Rough figures, taken from calculations and perturbed at random

approximate HSE06 predicts that Sr occupying one Zr site as a nearest neighbour of the F_i defect in monoclinic ZrO2 (remark: Sr_Zr–F_i can rearrange into a lower defect; F_i can rearrange into a lower defect) has a binding energy (Fermi level at the conduction band's bottom) of 0.65 eV.
approximate HSE06 predicts that Sc substituting for Mg next to the B_Mg substitutional defect in rock-salt MgO has a charge-neutral pair binding energy of 0.89 eV.